According to ML-r²SCAN, orthorhombic CoBa2Li7C4 [Imm2, no. 44] has an absolute value of the spin polarization at E_F of 1.7 %.
At the ML-r²SCAN level, Hf3MoC4 [Immm] shows an absolute value of the spin polarization at E_F of 0.4 %.
At the ML-r2SCAN+rVV10 level, triclinic Au5Fe2P3 [P1, no. 1] shows an absolute value of the spin polarization at E_F of 0.7 %.
According to ML-r²SCAN, rhombohedral Ag3Fe2InAlTi2 [R3m, no. 160] has an absolute value of the spin polarization at E_F of 1.0 %.
According to ML-r²SCAN, WOsAl [Cmmm] has an absolute value of the spin polarization at E_F of 2.2 %.
According to ML-r²SCAN, ScZrTi2Cu2 [I4mm] has an absolute value of the spin polarization at E_F of 1.0 %.
At the ML-r²SCAN level, monoclinic RhRuLa2 [P2_1/m, no. 11] shows an absolute value of the spin polarization at E_F of 2.1 %.
At the ML-r2SCAN+U level, monoclinic Nb2Mn4Se3S9 [C2/m, no. 12] shows an absolute value of the spin polarization at E_F of 81.6 %.